Output of a DFT surrogate for materials that may not exist.

## Ga7Ge7Te64S22 glass
ML-r2SCAN+D3 results
remark: a learned potential made the glass
ΔEf: -0.07 eV atom⁻¹

## Pnna BiTaO4(010) on Fm-3m SrSe(100)
ML-r2SCAN+rVV10 with HSE06 band edges results
ΔEv (BiTaO4 relative to SrSe): -1.71 eV